These calculated values have been blurred a little, so none is exact.

In the case of the Cl–Zn complex (Cl_O–Zn_Al) in alpha-Al2O3, the complex binding energy (Fermi energy at mid-gap, positive = bound) from approximate HSE06 is 1.02 eV.
For the complex binding energy (Fermi energy at the conduction band edge, positive = bound) for the Sr–H complex (Sr_Hf–H_i) in monoclinic HfO2 (P21/c), the approximate HSE06 value is -0.08 eV.
As for Ba on Hf's site next to interstitial Cu in monoclinic HfO2 (P21/c), the complex binding energy (Ba_Hf′′ + Cu_i^• ⇌ (Ba_Hf–Cu_i)′, positive = bound) with approximate PBE0 comes out at 0.5 eV.
The table lists the approximate r²SCAN complex binding energy (Al_Si′ + As_Si^• ⇌ (Al_Si–As_Si)^×, positive = bound) for the Al–As complex (Al_Si–As_Si) in 4H-SiC as 0.26 eV.
The predicted complex binding energy (Ca_La′ + V_Al^• ⇌ (Ca_La–V_Al)^×, positive = bound) for the Ca–vacancy complex (Ca_La–V_Al) in rhombohedral LaAlO3 (remark: the host may rearrange around Ca_La–v_Al(0); the host may rearrange around v_Al(+1)), using approximate PBE0, is about 1.4 eV.
